solid solution of arsenic in copper at a temperature of 800 K / ML-r2SCAN / Gibbs free energy of grain boundary segregation: -0.58 eV
Rb2Na14Pb3O14 [Immm], interstitial H, in the growth that favours it most / ML-r2SCAN with HSE06 band edges (remark: further charges may be stable) / defect formation energy at mid-gap: 0.00 eV